Surrogate-model predictions

LaNi$_{2}$ (100) [Fd$\bar{3}$m] on a RbF (100) [Fm$\bar{3}$m] substrate by ML-predicted r²SCAN+rVV10 (remark: this method failed a lab check: work of separation) => work of separation 0.64 J/m²
Nb$_{2}$Se (001) [C2/m] on a TiGa$_{3}$ (001) [I4/mmm] substrate by ML-predicted r²SCAN+rVV10 => work of separation 1.87 J/m²
Cu(001) on WO3(001) (monoclinic tungsten trioxide structure) by ML-predicted r²SCAN+rVV10 (remark: this method failed a lab check: a work of adhesion's change between two substrates) => work of separation 0.88 J/m²
Hf$_{2}$Si (101) [I4/mcm] on a VN (100) [Fm$\bar{3}$m] substrate by ML-predicted r²SCAN+rVV10 => work of separation 2.46 J/m²
Ti$_{5}$Al$_{2}$C$_{3}$ (0001) [R$\bar{3}$m] on a Ti$_{3}$B$_{4}$ (001) [Immm] substrate by ML-predicted r²SCAN+rVV10 => work of separation 3.04 J/m²
ZrGe$_{2}$ (010) [Cmcm] on a Li (100) [Im$\bar{3}$m] substrate by ML-predicted r²SCAN+rVV10 => work of separation 2.43 J/m²
HfSe$_{2}$ (0001) [P$\bar{3}$m1] on an Al$_{5}$C$_{3}$N (0001) [P6$_{3}$/mmc] substrate by ML-predicted r²SCAN+rVV10 => work of separation 0.37 J/m²
InP (110) [F$\bar{4}$3m] on a XeF$_{4}$ (10$\bar{2}$) [P2$_{1}$/c] substrate by ML-predicted r²SCAN+rVV10 => work of separation 2.12 J/m²
Pm-3m BaSnO3(100) on Cmce KO(010) by ML-predicted r²SCAN+rVV10 => work of separation 1.77 J/m²
Im-3m Ta(110) on Cmcm BaPd(111) by ML-predicted r²SCAN+rVV10 => work of separation 2.4 J/m²
film of Ce (111) on NiSi$_{2}$ (110) (fluorite structure) by ML-predicted r²SCAN+rVV10 (remark: this method has passed no lab check, and failed one on pairs that react) => work of separation 3.02 J/m²
PrN (100) [Fm$\bar{3}$m] on a BaF$_{2}$ (111) [Fm$\bar{3}$m] substrate by ML-predicted r²SCAN+rVV10 => work of separation 0.56 J/m²